Machine-learning estimates for materials that may not exist

tetragonal SnF$_{4}$(001)/rhombohedral MoS$_{2}$(0001) heterojunction | ML-r2SCAN+rVV10 with HSE06 band edges | band offset VBM(SnF$_{4}$) − VBM(MoS$_{2}$) -5.46 eV
I41/a SrMoO4(001) on P63/mmc MoTe2(0001) | ML-r2SCAN+rVV10 with HSE06 band edges | band offset VBM(SrMoO$_{4}$) − VBM(MoTe$_{2}$) -3.05 eV
R-3m RbTbS2(0001) on F-43m InP(110) | ML-r2SCAN+rVV10 with HSE06 band edges (remark: 4f levels left out) | band offset VBM(RbTbS$_{2}$) − VBM(InP) 1.31 eV
R-3m KErTe2(10-14) on Fd-3m Si(100), fit 2 | ML-r2SCAN+rVV10 with HSE06 band edges (remark: 4f levels left out) | band offset VBM(KErTe$_{2}$) − VBM(Si) -0.46 eV
tetragonal CdZnTe$_{2}$(100) [zincblende (110)]/perovskite GdGaO$_{3}$(100) heterojunction, lattice match 2 | ML-r2SCAN+rVV10 with HSE06 band edges (remark: 4f levels left out) | band offset VBM(CdZnTe$_{2}$) − VBM(GdGaO$_{3}$) 3.01 eV
hexagonal CdSe(10$\bar{1}$0)/cubic NaF(100) heterojunction | ML-r2SCAN+rVV10 with HSE06 band edges | band offset VBM(CdSe) − VBM(NaF) 3.66 eV
orthorhombic Ag$_{3}$PS$_{4}$(100)/thortveitite-type In$_{2}$Si$_{2}$O$_{7}$(010) heterojunction | ML-r2SCAN+rVV10 with HSE06 band edges | band offset VBM(Ag$_{3}$PS$_{4}$) − VBM(In$_{2}$Si$_{2}$O$_{7}$) 1.92 eV
I-42d AgAlTe2(110) on I-42d ZnGeP2(110) | ML-r2SCAN+rVV10 with HSE06 band edges | band offset VBM(AgAlTe$_{2}$) − VBM(ZnGeP$_{2}$) -0.10 eV